Estimated by a model fitted to DFT

When CsCl-type ThTe(110) on top of α-Mg3Sb2(0001) is calculated with surrogate r²SCAN+rVV10 (remark: this method failed a lab check: work of separation), the work of interfacial separation is 1.2 J/m².